ML estimates for materials that may not exist (not calculations).

[ML-r2SCAN] Hf₆WNi in I4/mmm: elastic constant (C44) = 66.8 GPa